Surrogate-model predictions (not simulated directly)

## (SiO2)0.919(Sc2O3)0.081 glass
ML-r2SCAN results
remark: a learned potential made the glass
formation energy: -3.00 eV/atom

## (K2O)0.639(SiO2)0.361 glass
ML-r2SCAN+rVV10 results
remark: a learned potential made the glass
density: 2.92 g/cm³

## Sm2ErInP4 (samarium erbium indium phosphide) in P2/m, interchange of one Er atom and one In atom, charge: 0
ML-r2SCAN results
energy to exchange two nearby atoms: -0.03 eV

## Pt(111) on top of V-terminated V2AlC(0001) (211 MAX structure)
ML-r2SCAN+rVV10 results
remark: this method failed a lab check
work of separation: 6.10 J/m²

## K2GaB5O10·4H2O in C222_1
ML-r2SCAN results
remark: without LO-TO splitting
highest zone-center phonon: 3605 cm⁻¹

## Fe1 Ir9 La3 Mo3 Sn3 in R-3m
ML-r2SCAN results
bulk modulus: 188 GPa

## CsV4S8 in C2
ML-r2SCAN results
predicted band gap: 0.20 eV

## GaAs1−xSbx (x = 0.75)/AlAs1−xSbx (x = 0.4375) heterojunction grown on In0.375Al0.625As(001)
ML-HSE06 + spin-orbit coupling results
remark: this method failed a lab check
hole barrier from the first layer into the second: 0.78 eV

## Al1 Ba1 Ge1 in P4/nmm
ML-r2SCAN+rVV10 results
plasma frequency: 3.55 eV

## Li7AgW4F24 (lithium silver tungsten fluoride) in P-31m
ML-r2SCAN+U results
hole mass: 16.0 m_e

## As2 Se7 Zr1 in C2/m
ML-r2SCAN+rVV10 results
formation energy: -0.44 eV per atom

## C2H9AsN4O4S in P-1
ML-r2SCAN+rVV10 results
electron effective mass: 3.7 electron masses

## Hg2Mg2Te3S in C2
ML-r2SCAN+rVV10, without spin-orbit coupling, over all directions results
electron effective mass: 0.135 electron masses

## CuCdTaN4 (copper cadmium tantalum nitride) in Cmcm
ML-r2SCAN+rVV10 results
formation energy: -0.13 eV per atom

## Bi2 Se1 Te2 in R-3m, bismuth vacancy (V_Bi) diffusion, ion charge: 3, path: the easiest
ML-HSE06 on a learned potential's paths results
migration barrier: 1.37 eV

## As1 Rb1 Se1 Zr1 in R3m
ML-r2SCAN results
electronic permittivity: 9.2

## intermetallic TiVIr6 in P4/mmm
ML-r2SCAN results
formation energy: -0.66 eV per atom

## PdOsF6 in R-3
ML-r2SCAN results
electron effective mass: 9.6 electron masses

## Tm2MgTiO6 in Pm, (001) surface, from the bulk band edges
ML-HSE06 results
remark: 4f levels left out
ionization energy: 6.52 eV

## CsTi2TaS6 in P-6c2
ML-HSE06 results
predicted band gap: 0.05 eV

## F8 O23 W9 in Cm
ML-r2SCAN+U+rVV10 results
shear modulus: 42.7 GPa

## Ba3Os2O7 (barium osmium oxide) in I4/mmm, (001) slab
ML-r2SCAN results
surface energy: 0.45 J/m²

## GaAs1−xPx (x = 0.8125)/AlxGa1−xAs (x = 0.1875) heterojunction grown on In0.125Ga0.875As(001)
ML-HSE06 + spin-orbit coupling results
remark: this method failed a lab check
hole barrier from the first layer into the second: -0.07 eV

## film of orthorhombic BaAu2P4(001) on orthorhombic InGaN2(110) [wurtzite (10-10)]
ML-r2SCAN+rVV10 with HSE06 band edges results
valence offset (film less substrate): 1.35 eV

## amorphous Sc56As44 oxide
ML-r2SCAN results
remark: a learned potential made the glass
formation energy: -2.81 eV/atom

## amorphous N38Si32H30 at 2.268 g/cm³
ML-r2SCAN+rVV10 results
remark: a learned potential made the glass
formation energy: -0.72 eV/atom

## HgxCd1−xTe (x = 0.625)/CdxMg1−xTe (x = 0.4375) heterojunction grown on Zn0.5Cd0.5Te(001)
ML-HSE06 + spin-orbit coupling results
remark: this method failed a lab check
hole barrier from the first layer into the second: 0.71 eV

## orthorhombic Ca2Ge(100) covered by tetragonal IrO2(101)
ML-r2SCAN+rVV10 with HSE06 band edges results
remark: this method failed a lab check
electron barrier: 0.65 eV

## Zr67Ge13As20 glass (at.%)
ML-r2SCAN+rVV10 results
remark: a learned potential made the glass
Young's modulus: 115 GPa

## BaFe2Si2O8 in R-3
ML-PBEsol+U results
remark: without LO-TO splitting
highest zone-center phonon: 1051 cm⁻¹

## Sc6Ti3Zn4Si3O25 in P1
ML-r2SCAN results
static dielectric constant: 18.9

## AgCu2AlO4 (silver copper aluminum oxide) in I-42m, at a temperature of 300 K
ML-r2SCAN results
isotopically pure lattice thermal conductivity: 3.20 W/(m K)